# Learned estimates of DFT results

Formula & Symmetry & Case & Method & Remark & Result \\
\hline
Sr$_4$MnZr$_3$O$_{12}$ & #229 & - & ML-HSE06 & - & estimated E$_{gap}$ 3.65 eV \\
GdAg$_5$F$_8$ & #119 & - & ML-r2SCAN & - & hole eff. mass 6.9 m_e \\
bilayer SiAs2 & - & - & ML-r2SCAN+rVV10 & this method failed a lab check & work of separation 0.291 J/m² \\
non-crystalline Si$_{0.76}$Y$_{0.24}$O$_{0.27}$N$_{1.07}$ & - & - & ML-r2SCAN & a learned potential made the glass & ε$_s$ 11.5 \\
Sr$_{0.5}$Ca$_{0.5}$HfO$_3$/LaSc$_{0.5}$In$_{0.5}$O$_3$ heterojunction on KTaO$_3$(001) & - & - & an ML model of a dielectric-dependent hybrid+SOC & this method failed a lab check & conduction band offset (second layer relative to the first layer) 0.59 eV \\
Ti$_4$Hf$_2$CN & #164 & - & ML-r2SCAN & - & estimated E$_{gap}$ 0.00 eV \\
KMgPO$_4$·H$_2$O & #31 & at 300 K & ML-r2SCAN & - & κ$_L$ (isotopically pure) 1.98 W/m·K \\
Li3Yb2Ag3Rh3F22 & I4mm & - & ML-r2SCAN & - & estimated E$_{gap}$ 0.00 eV \\
copper & - & Ge at infinite dilution & ML-r2SCAN & - & enthalpy of solution from the pure element 0.05 eV \\
non-crystalline Al$_2$O$_3$-Y$_2$O$_3$-La$_2$O$_3$ (37 mol% Y$_2$O$_3$ and 14 mol% La$_2$O$_3$, balance Al$_2$O$_3$) & - & - & ML-r2SCAN & a learned potential made the glass & estimated band gap including tail states 4.17 eV \\
Hf$_5$Si$_3$/silicon(111) contact, with Sn segregated at the interface & - & - & ML-r2SCAN & - & specific interfacial energy 1.06 J/m² \\
non-crystalline Si$_{0.65}$Ca$_{0.19}$La$_{0.16}$O$_{0.18}$N$_{1.03}$ & - & - & ML-r2SCAN+rVV10 & a learned potential made the glass & mass density ρ$_m$ 3.71 g cm⁻³ \\
LaPt$_5$/gallium nitride (0001) contact & - & - & ML-r2SCAN with HSE06 band edges & this method failed a lab check & n-type barrier height 1.27 eV \\
CsNa$_2$InF$_6$ & #166 & - & ML-r2SCAN & - & estimated E$_{gap}$ 6.08 eV \\
FeZr$_6$SbO$_{16}$ & #47 & - & ML-r2SCAN+U & - & estimated E$_{gap}$ 2.44 eV \\
bismuth & #166 & Mg at infinite dilution & ML-r2SCAN+rVV10 & - & enthalpy of solution from the pure element 0.38 eV \\